ML-r²SCAN predicts that the (110) surface plane of Ga2O3 (gallium oxide) in #36 has an ionization energy of 7.86 eV.

ML-r²SCAN gives the (20-1) surface plane of Sb2MnCO2F6 in #12 an ionization energy of 6.29 eV.

ML-r²SCAN gives the (21-1) surface plane of ScTi2TaO8 (scandium titanium tantalum oxide) in #2 an ionization energy of 7.55 eV.

ML-r2SCAN+rVV10 predicts that the (01-15) surface plane of TlYSe2 (thallium yttrium selenide) in #166 has an ionization energy of 4.73 eV.

ML-r2SCAN+rVV10 gives the (201) surface plane of LiGaCl3 (lithium gallium chloride) in #62 an ionization energy of 7.02 eV.

ML-r2SCAN+D4 predicts that the (010) surface plane of Sb4Te6P4S5 in #7 has an ionization energy of 5.36 eV.

ML-r2SCAN+U gives the (10-10) surface plane of CrO3 (chromium oxide) in #159 an ionization energy of 8.83 eV.

ML-r2SCAN+rVV10 gives the (001) surface plane of HgCuSBr in #51 an ionization energy of 5.46 eV.

ML-r²SCAN predicts that the (100) surface plane of Zn5HgSi6As12 in #82 has an ionization energy of 5.19 eV.

ML-r²SCAN predicts that the (0001) surface plane of HfRbClO6 in #182 has an ionization energy of 5.02 eV.

ML-r²SCAN gives the (20-1) surface plane of Ac2PH3 in #12 an ionization energy of 4.12 eV.

ML-r²SCAN predicts that the (010) surface plane of LiHC2O2 in #2 has an ionization energy of 6.04 eV.

ML-r2SCAN+rVV10 gives the (11-1) surface of C11H20N2O in P21 an ionization energy of 5.20 eV.

ML-r2SCAN+rVV10 predicts that the (100) surface plane of Sn4Tl3RbTeS5 in #4 has an ionization energy of 4.65 eV.

ML-r2SCAN+U gives the (021) surface plane of NiPdPt2O6 (nickel palladium platinum oxide) in #65 an ionization energy of 6.07 eV.

ML-r²SCAN gives the (001) surface plane of FrBI4 in #62 an ionization energy of 6.25 eV.